Output of a DFT surrogate for real and hypothetical materials (not simulated directly).

When amorphous Ba53Mg31Zr16 oxide is calculated with ML-r2SCAN+rVV10 (remark: a learned potential made the glass), the mass density (ρ) is 4.94 g/cm^3. When Fm-3m NiSi2(111) on Pna21 BeSiN2(010) is calculated with ML-r2SCAN+rVV10 (remark: this method failed a lab check), the work of separation W_sep is 1.90 J m-2. When the In0.1875Al0.125Ga0.6875As0.875Sb0.125–Cd0.625Zn0.375S heterointerface on a (001) GaAs substrate is calculated with ML-HSE06+SOC (remark: this method failed a lab check), the conduction band offset of Zn0.375Cd0.625S with respect to In0.1875Al0.125Ga0.6875As0.875Sb0.125 is -0.29 eV. We ran ML-r²SCAN on a neutral La vacancy in Ni3LaCu2O8 (No. 38) (La-rich) and found that its formation enthalpy is 11.67 eV. We ran ML-r²SCAN on EuHfF7 (No. 4) and found that its total (electronic + ionic) dielectric constant is 8.2. We ran ML-r²SCAN on Yb2Y3Hf2ScSe12 (No. 62) and found that its predicted energy gap is 0.11 eV. We ran ML-r2SCAN+rVV10 on NaCu2VCl8 (No. 2) and found that its predicted energy gap is 0.34 eV. When the (110) surface of Ba12Ge4Te5As4Se5 (C222) is calculated with ML-r2SCAN+rVV10, the IP is 3.83 eV.